Machine-learning estimates, not calculations

At the estimated HSE06 level, a pair made of a lithium interstitial and a hydrogen interstitial (Li_i–H_i) in 4H-SiC (space group #186) (remark: shallow levels aren't counted) shows a transition level ε(+2/0) measured from the VBM of 1.22 eV. According to ML-predicted HSE06, O on Hf's site next to Si on Hf's site in monoclinic HfO2 (space group P21/c) (remark: shallow levels aren't counted) has an acceptor ionization energy (0/−1) of 3.21 eV.